These calculated values have been blurred a little, so none is exact.

The table lists the approximate HSE06 association energy (energy released on pairing) for neutral defects for a defect pair of oxygen-site nitrogen and yttrium-site aluminum in cubic Y2O3 (No. 206) as about 0.11 eV.
For a defect pair of oxygen-site nitrogen and oxygen-site carbon in orthorhombic HfO2 (No. 29), the approximate HSE06 association energy (energy released on pairing) for neutral defects is about 3.1 eV.
The approximate HSE06 data give the association energy (energy released on pairing) for neutral defects for a defect pair of an interstitial hydrogen atom and an oxygen-site vacancy in beta-Ga2O3 (No. 12) (remark: the atom fills the vacancy) as about 0.53 eV.
System: a defect pair of a magnesium-site vacancy and magnesium-site gallium in rock-salt MgO; functional: approximate HSE06; association energy (energy released on pairing) for neutral defects: about 5.78 eV.
Note that the approximate HSE06 association energy (energy released on pairing) for neutral defects for interstitial C next to interstitial F in diamond cubic Si (Fd-3m) is 2.28 eV.
Approximate HSE06 predicts the association energy (energy released on pairing) for neutral defects for a defect pair of an interstitial hydrogen atom and magnesium-site titanium in periclase (MgO) to be about 2.1 eV.
[approximate HSE06] The association energy (energy released on pairing) for neutral defects for a defect pair of gallium-site scandium and gallium-site cadmium in wurtzite GaN is 0.27 eV.
If approximate HSE06 is used for a defect pair of an interstitial sodium atom and silicon-site tin in low quartz (SiO2), the resulting association energy (energy released on pairing) for neutral defects is 2.80 eV.
For the association energy (energy released on pairing) for neutral defects of W on In's site next to a vacancy of In in bixbyite In2O3 (Ia-3), approximate HSE06 yields 5.66 eV.
